At the ML-r2SCAN level, NaPaO3 in P-42m shows a longitudinal sound speed of 4.99 km/s.
At the ML-r2SCAN level, CaYAgGa in P-3m1 shows a longitudinal sound speed of 4.05 km/s.
According to ML-r2SCAN, monoclinic Fe5HfSn6 in P2/m has a longitudinal sound speed of 4.25 km/s.
At the ML-r2SCAN level, rhombohedral Cs3Re4Se2O12 in R-3 shows a longitudinal sound speed of 2.75 km/s.
At the ML-r2SCAN level, monoclinic Co5Si in Cm shows a longitudinal sound speed of 6.20 km/s.
At the ML-r2SCAN level, cubic Sc6Sn2NO in Fm-3m shows a longitudinal sound speed of 6.13 km/s.
According to ML-r2SCAN, trigonal Sc2Al2Zn5Fe4Cu4 in P3m1 has a longitudinal sound speed of 5.19 km/s.
According to ML-r2SCAN, triclinic Cu11Au7Si2 in P1 has a longitudinal sound speed of 3.87 km/s.
At the ML-r2SCAN+U level, Tl3TiF6 in Immm shows a longitudinal sound speed of 2.57 km/s.
According to ML-r2SCAN, V6Cu9Ru2O32 in C2 has a longitudinal sound speed of 6.31 km/s.
At the ML-r2SCAN level, tetragonal Au9InAl2 in P4/mmm shows a longitudinal sound speed of 3.18 km/s.
According to ML-r2SCAN, orthorhombic Zn5Al7 in Immm has a longitudinal sound speed of 5.22 km/s.
According to ML-r2SCAN, CaBe3O4 in P-62c has a longitudinal sound speed of 9.63 km/s.
At the ML-r2SCAN level, Y9Ti3Cd8Ni4 in P2 shows a longitudinal sound speed of 4.19 km/s.
At the ML-r2SCAN level, cubic MgPd2Rh2 in F-43m shows a longitudinal sound speed of 5.23 km/s.
According to ML-r2SCAN, cubic Sc4TiIn3 in F-43m has a longitudinal sound speed of 4.76 km/s.